Machine-learning estimates, not calculations

{"formula": "diamond cubic Si", "sg": "Fd-3m", "case": "Ag on Si's site next to Pd on Si's site", "xc": "ML-HSE06", "association energy (Ag_Si⁰ + Pd_Si⁺¹ → (Ag_Si–Pd_Si)⁺¹, positive = bound) [eV]": 1.55}
{"formula": "w-AlN", "case": "Ca–Sn defect pair (CaAl–SnAl)", "xc": "ML-estimated HSE06", "association energy (Ca_Al⁺¹ + Sn_Al⁺¹ → (Ca_Al–Sn_Al)⁺², positive = bound) [eV]": -0.2}
{"formula": "hexagonal GaN", "case": "C–Hf defect pair (CN–HfGa)", "xc": "estimated HSE06", "association energy (Fermi energy at the conduction band edge, positive = bound) [eV]": 0.5}
{"formula": "hexagonal La₂O₃", "case": "C–Ga defect pair (CO–GaLa)", "xc": "ML-estimated HSE06", "association energy (Fermi energy at mid-gap, positive = bound) [eV]": 1.95}
{"formula": "bixbyite In2O3", "sg": "Ia-3", "case": "Ti on In's site next to interstitial C", "xc": "ML-predicted HSE06", "association energy (Ti_In⁺¹ + Cᵢ⁺⁴ → (Ti_In–Cᵢ)⁺⁵, positive = bound) [eV]": -0.76}
{"formula": "β-Ga₂O₃", "sg": "C2/m, monoclinic", "case": "Sc–Zn defect pair (ScGa–ZnGa)", "xc": "ML-HSE06", "association energy (Sc_Ga⁰ + Zn_Ga⁻¹ → (Sc_Ga–Zn_Ga)⁻¹, positive = bound) [eV]": 0.06}
{"formula": "3C-SiC", "sg": "F-43m", "case": "interstitial Co next to interstitial Si", "xc": "surrogate HSE06", "association energy (Coᵢ⁺¹ + Siᵢ⁺¹ → (Coᵢ–Siᵢ)⁺², positive = bound) [eV]": 0.2}
{"formula": "alpha-Al2O3", "sg": "R-3c", "case": "Be on Al's site next to N on O's site", "xc": "ML-HSE06", "association energy (Fermi energy at the valence band edge, positive = bound) [eV]": 2.01}
{"formula": "hafnium oxide HfO₂", "sg": "Pca2₁, orthorhombic", "case": "Ag–Na defect pair (Ag_Hf–Naᵢ)", "xc": "ML-estimated HSE06", "association energy (Ag_Hf⁻² + Naᵢ⁺¹ → (Ag_Hf–Naᵢ)⁻¹, positive = bound) [eV]": 1}
{"formula": "cubic Y2O3", "sg": "Ia-3", "case": "I on O's site next to Sr on Y's site", "xc": "ML-HSE06", "association energy (I_O⁺² + Sr_Y⁻¹ → (I_O–Sr_Y)⁺¹, positive = bound) [eV]": 1}
{"formula": "m-ZrO₂", "case": "Sr–W defect pair (SrZr–WZr)", "xc": "estimated HSE06", "association energy (Fermi level at the host's own trapped hole's level, positive = bound) [eV]": 0.07}
{"formula": "ordered Hf₀.₅Zr₀.₅O₂", "sg": "Pc, monoclinic", "case": "In–Sc defect pair (InHf–ScHf), an ordered alloy", "xc": "ML-HSE06", "association energy (In_Hf⁻¹ + Sc_Hf⁻¹ → (In_Hf–Sc_Hf)⁻², positive = bound) [eV]": -0.13}
{"formula": "zinc-blende Si₀.₅Ge₀.₅", "case": "Sc–H defect pair (Sc_Si–Hᵢ), an ordered alloy", "xc": "ML-predicted HSE06", "association energy (Sc_Si⁻¹ + Hᵢ⁻¹ → (Sc_Si–Hᵢ)⁻², positive = bound) [eV]": -0.13}
{"formula": "rutile GeO2", "sg": "P42/mnm", "case": "C on Ge's site next to interstitial Li", "xc": "surrogate HSE06", "association energy (neutral pair from neutral constituents, positive = bound) [eV]": 0.7}
{"formula": "indium gallium zinc oxide InGaZnO₄", "sg": "P2/m, monoclinic", "case": "Al–Sc defect pair (AlZn–ScZn), an ordered alloy", "xc": "surrogate HSE06", "association energy (Al_Zn⁺¹ + Sc_Zn⁺¹ → (Al_Zn–Sc_Zn)⁺², positive = bound) [eV]": -0.26}
{"formula": "cuprite Cu₂O", "case": "La–Ta defect pair (LaCu–TaCu)", "xc": "surrogate HSE06", "association energy (neutral pair from neutral constituents, positive = bound) [eV]": 0.49}
{"formula": "quartz (SiO₂)", "sg": "P3₂21, trigonal", "case": "Sb–Li defect pair (Sb_Si–Liᵢ)", "xc": "ML-predicted HSE06", "association energy (Sb_Si⁻¹ + Liᵢ⁻¹ → (Sb_Si–Liᵢ)⁻², positive = bound) [eV]": 1.03}
{"formula": "β-Si₃N₄", "case": "Al–O defect pair (Al_Si–Oᵢ)", "xc": "ML-estimated HSE06", "association energy (Al_Si⁰ + Oᵢ⁺¹ → (Al_Si–Oᵢ)⁺¹, positive = bound) [eV]": 0.81}
{"formula": "B4 ZnO", "case": "Be–S defect pair (BeZn–SO)", "xc": "ML-predicted HSE06", "association energy (neutral pair from neutral constituents, positive = bound) [eV]": 0.25}
{"formula": "diamond-cubic Ge", "sg": "Fd3̄m, cubic", "case": "Se–Cl defect pair (Se_Ge–Clᵢ)", "xc": "ML-estimated HSE06", "association energy (Se_Ge⁺² + Clᵢ⁰ → (Se_Ge–Clᵢ)⁺², positive = bound) [eV]": 0.34}